Surrogate-model predictions

Compound; Theory; Remark; Reversible work per unit area to separate the interface into two free surfaces [J m⁻²]
Nb(110)/ThO₂(111) interface; ML-predicted r2SCAN+rVV10; this method failed a lab check: a work of adhesion's change between two substrates; 1.5